Ba$_2$Ir$_7$ (space group R-3m), (0001) surface plane
functional: ML-DFT (r2SCAN)
work function: 2.0 eV

Ba$_{10}$Ge$_6$C (space group P-31m), (10-11) surface plane
functional: ML-DFT (r2SCAN)
work function: 2.2 eV